Neural-network predictions for materials that may not exist (not first-principles results):

At the ML-r²SCAN level, Zn3Pd2Ce [P6/mmm] shows an ε_2^inter(1 eV) of 30.9.